Throughout this document, values are a machine-learned model's estimates of what the named functional would produce, not calculations or measurements. Some random noise has been added.

Our surrogate HSE06 estimate of the neutral-pair binding energy (positive when the pair is more stable than its separate neutral parts) for an interstitial N atom and a single Fe interstitial in adjacent positions in the MoS2 (P63/mmc) lattice is 2.31 eV.
Within surrogate HSE06, the neutral-state binding energy for Ru at a site normally held by Zn paired with interstitial F at nearest-neighbour distance in ZnS (F-43m) comes to 3.9 eV.
Estimated sequential binding energy (energy with which the preformed neutral cluster holds one further neutral interstitial) for the defect in Si (Fd-3m) made by adding W at an interstitial site to a complex of one vacancy and three In on adjoining lattice sites (surrogate HSE06): 2.1 eV.
Surrogate HSE06 pair dissociation energy (energy needed to split the neutral pair into isolated neutral defects) for vanadium substituting for Zn in the first coordination shell of Bi occupying one O site in ZnO (P63mc): about 2.0 eV.
Q: What is the surrogate HSE06 neutral binding energy (referenced to the two isolated neutral defects, positive if pairing is favoured) for a complex of one Co atom in an interstitial position and Pt substituting for Sc at nearest-neighbour separation in bixbyite Sc2O3? A: 1.8 eV.
If surrogate r2SCAN is used for an interstitial Fe atom at the boundary between Si(111) and a film of Ga (remark: an idealized interface), the resulting minimum segregation energy (interface minus semiconductor interior, at the most favourable site) is about -1.5 eV.
In surrogate r2SCAN, the interface segregation energy (referenced to the dopant inside the semiconductor, negative if the best interface site attracts it) associated with the Zn_i defect located at the Si(001)/Lu boundary (remark: an idealized interface) is -2.33 eV.
The entry for Ni at an interstitial site placed at the WSi2 (MoSi2 type)-on-Si(001) interface (remark: an idealized interface) records the surrogate r2SCAN interface segregation energy (lowest-energy interface site minus semiconductor bulk site) as -1.5 eV.
Entry for Ge with Mo occupying one Ge site sitting right next to Pd on a host lattice site (remark: all defects neutral): surrogate HSE06 binding energy = 0.52 eV.
The pair binding strength (energy by which the neutral pair lies below its separate neutral constituents) obtained with surrogate HSE06 for the first-neighbour pair formed by Hf substituting for Ge and the N_Ge substitutional defect in germanium is about 3.1 eV.
The surrogate HSE06 prediction for the defect-pair binding energy of a pair of adjacent defects in SiGe (F-43m) comprising one Sc atom in an interstitial position and interstitial O (remark: all defects neutral) is 1.3 eV.
If you need the work of adhesion (energy per area to part the interface into relaxed surfaces, leaving the impurity where the energy is lower) for the Pt(111)/RuO2(100) (rutile structure) junction incorporating 5.8e14 Cl atoms per square centimetre (remark: not checked against measurements), surrogate r2SCAN gives 0.3 J/m².
The surrogate r2SCAN impurity-modified work of separation for Pt(001)/HfSiO4(100) (zircon structure) with Cl impurities at 6.8e14 cm⁻² between film and substrate (remark: not checked against measurements) is 0.1 J/m2.
The surrogate HSE06 number for the neutral-pair binding energy (positive when the pair is more stable than its separate neutral parts) of the centre in ZnSe resulting from the capture of an extra Au atom between lattice sites by the Se monovacancy is 4.3 eV.
The surrogate r2SCAN interfacial segregation energy (energy at the preferred interface site, taking the semiconductor interior as zero) for the amorphous HfSiO4/Si(001) heterointerface hosting one Zn atom in place of a host Si atom (remark: an idealized interface; a learned potential made the glass) is about 0.06 eV.
